Estimated by a model fitted to DFT

surrogate r2SCAN+rVV10 gives P63/mmc WB2(10-12) on Fm-3m NbN(100) a work of separation of 3.19 J/m².
surrogate r2SCAN+rVV10 predicts that the Fm-3m nickel oxide (100)/P-4m2 AlInAs₂(001) [zincblende (100)] interface has a work of separation of 0.93 J/m².